Surrogate-model predictions.

F-43m ZnTe(100) on P63/mmc WS2(0001), fit 2 was studied in ML-r2SCAN+rVV10 with HSE06 band edges, where its valence band offset Ev(ZnTe) − Ev(WS2) equals 0.82 eV.
Cd3TcH7 (space group P63/mmc, No. 194) was studied in ML-HSE, where its ion-clamped dielectric constant equals 6.28.
Within ML-r²SCAN, NiP3/BeTe(001) is found to have an interface energy E_int of 0.91 J/m².
Within ML-r²SCAN, crystalline VWN2 in contact with amorphous SiO2 (remark: a learned potential made the glass; this method failed a lab check) is found to have a Φm,eff of 3.87 eV.
NaTlO2 (space group R-3m, No. 166) was studied in ML-r²SCAN, where its low-frequency dielectric constant equals 14.4.
Within ML-r²SCAN, crystalline Tc in contact with amorphous Al2O3 (remark: a learned potential made the glass) is found to have a rigid work of separation of 1.94 J/m².
Ca3Au on Si(110), with segregated Mo was studied in ML-r²SCAN, where its interface energy E_int equals 0.22 J/m².
Molybdenum dissolved at low concentration in Pd (space group Im-3m, No. 229) was studied in ML-r²SCAN, where its solution energy referenced to the solute's elemental chemical potential equals -0.55 eV.
Within ML-r2SCAN+D4, the (11-1) surface of Ca3MgSnTe5 (space group C2, No. 5) is found to have a surface formation energy of 0.42 J/m².
CuMoO3 (space group R-3c, No. 167) was studied in ML-r2SCAN+U, where its enthalpy of formation equals -1.50 eV atom⁻¹.
Within ML-r2SCAN+rVV10, monolayer MoTe2 on 1T-TaSe2 is found to have an unrelaxed W_sep of 0.33 J/m².
Vanadium dissolved at low concentration in Hf (space group P6/mmm, No. 191) was studied in ML-r²SCAN, where its solution energy referenced to the solute's elemental chemical potential equals 0.60 eV.